Machine-learning estimates, not calculations

{"formula": "Pd7Se4 (010) [P2_12_12]/Ti3O (10-11) [P-31c] interface", "xc": "ML-predicted r2SCAN+rVV10", "ideal work of separation [J/m^2]": 4.61}
{"formula": "TiRu (110) [Pm-3m]/TiO2 (100) [P4_2/mnm] interface", "xc": "ML-predicted r2SCAN+rVV10", "remark": "this method failed a lab check: work of separation", "ideal work of separation [J/m^2]": 2.12}
{"formula": "NiAl (110) on a LiNbO3 (11−20) substrate", "xc": "ML-predicted r2SCAN+rVV10", "remark": "this method failed a lab check: a work of adhesion's change between two substrates", "ideal work of separation [J/m^2]": 0.89}
{"formula": "Au (111) [Fm-3m]/NbIr (100) [P4/mmm] interface", "xc": "ML-predicted r2SCAN+rVV10", "ideal work of separation [J/m^2]": 3.68}